Within ML-r²SCAN, the (001) face of tetragonal Mn₁₈V₃Pd₂Pt [P4mm] is found to have a surface energy of 1.70 J/m².
non-crystalline Ni₆₅Mo₁₉La₁₀P₆ was studied in ML-r²SCAN (remark: a learned potential made the glass), where its density equals 8.56 g/cm³.
glassy C₆₃H₃₇ (mass density 2.156 g cm⁻³) was studied in ML-r2SCAN+rVV10 (remark: a learned potential made the glass), where its Young's modulus equals 229 GPa.
Within ML-HSE, a calcium atom occupying a scandium lattice site (Ca(Sc)) in orthorhombic AgScSnTe₃ [Cmcm] (remark: further charges may be stable) is found to have a transition level above valence band (0/-1) of 0.00 eV.